Estimated by a model fitted to DFT

Calculations on N in interstitial configuration, q = +1 in zinc-blende GaP with estimated HSE06 yield a rate-limiting migration barrier of 1.59 eV.
With ML-HSE06, we obtain for Nb on Ga's site next to Zn on Ga's site in β-Ga2O3 (remark: shallow levels aren't counted) a position of the +2/+1 level above the VBM of 0.26 eV.
Calculations on an interstitial H atom in the first coordination shell of Re occupying one Hf site in HfZrO4 (space group Pc) (an ordered alloy) with ML-HSE06 (remark: shallow levels aren't counted) yield a ε(-1/-2) above the valence band maximum of 4.63 eV.
With surrogate HSE06, we obtain for silicon substituting for zinc next to a Na_i interstitial in wurtzite ZnO (space group P63mc) a pair binding energy (Si_Zn(+2) + Na_i(+1) → Si_Zn–Na_i(+3)) of -1.04 eV.
With ML-predicted HSE06, we obtain for interstitial N in the first coordination shell of interstitial Na in monoclinic HfO2 a Fermi-level-dependent binding energy at the conduction band's bottom of 0.81 eV.
Calculations on In at a site normally held by Ga in the first coordination shell of an interstitial Ni atom in wurtzite GaN with ML-predicted HSE06 yield an energy released by the reaction In_Ga(0) + Ni_i(+1) → In_Ga–Ni_i(+1) of 0.05 eV.
Calculations on mobile interstitial Co [+2] in SiGe (ordered zinc-blende) with ML-predicted r2SCAN yield a migration barrier of 0.55 eV.
With ML-HSE06, we obtain for a complex of a Bi atom occupying a Ge site and a Cl_i interstitial in germanium a binding energy (positive if they attract) (Fermi level at the conduction band's bottom) of 0.41 eV.
Calculations on a vacant silicon site next to an extra, interstitial manganese atom in hafnon, HfSiO4 with ML-estimated HSE06 (remark: shallow levels aren't counted) yield a transition level above valence band (-3/-4) of 6.85 eV.
With ML-estimated HSE06, we obtain for C in place of one Al atom next to Sn substituting for Al in α-Al2O3 (remark: shallow levels aren't counted) a transition level above valence band (-2/-3) of 6.14 eV.
With ML-predicted r2SCAN, we obtain for interstitial C in the -1 charge state in silicon a migration energy of 0.53 eV.
With ML-estimated HSE06, we obtain for a vacant Al site and Li on the Al sublattice side by side in wurtzite AlN (space group P63mc) a complex binding energy for total charge -2 of 0.23 eV.
Calculations on a C atom occupying an O site next to a Fe interstitial in cubic Sc2O3 (space group Ia-3) with ML-predicted HSE06 yield a binding energy (attraction positive) for C_O(+1) + Fe_i(+1) → C_O–Fe_i(+2) of 1.33 eV.
With ML-estimated HSE06, we obtain for a Hf_Ti substitution paired with Mn at a Ti site in rutile TiO2 (space group P42/mnm) (remark: shallow levels aren't counted) a transition level above valence band (+2/+1) of 0.37 eV.
Calculations on Y on Ce's site next to interstitial Cl in ceria (CeO2) (space group Fm-3m) with surrogate HSE06 yield a reaction energy gain for Y_Ce(-1) + Cl_i(0) → Y_Ce–Cl_i(-1) of 0.62 eV.
With ML-predicted HSE06, we obtain for the nearest-neighbour pair of C on the La sublattice and Hf on the La sublattice in hexagonal La2O3 (space group P-3m1) (remark: shallow levels aren't counted) a +3/+2 charge-state transition energy above the VBM of 0.49 eV.